Surrogate-model predictions

Crystal, Symmetry, Case, Functional, Result
4H-SiC, P63mc, Bi on Si's site next to F on C's site, ML-predicted DFT-HSE06, "pair binding energy (Bi(Si)^+1 + F(C)^+1 -> (Bi(Si)-F(C))^+2, positive if bound) 1.33 eV"
wurtzite AlN, -, "interstitial sulfur diffusion, 2+ charge state", ML-predicted DFT-HSE06, migration barrier 1.74 eV